formula	symmetry	functional	remark	result
Rb2LiUCl6	Fm-3m	ML-r2SCAN+U+rVV10	-	predicted bandgap 2.4 eV
Mg4AsBr5	Cmmm, No. 65	ML-r2SCANh	-	total (electronic + ionic) dielectric constant 10
InxGa1−xAs (x = 0.0625)/ZnS0.0625Se0.375Te0.5625 heterojunction, pseudomorphic on Si0.25Ge0.75(001)	-	ML-HSE06 + SOC	this method failed a lab check	valence band offset Ev(In0.0625Ga0.9375As) − Ev(ZnS0.0625Se0.375Te0.5625) 0.1 eV
MnScRuSr6	P-6m2, No. 187	ML-DFT (r2SCAN)	-	G 9 GPa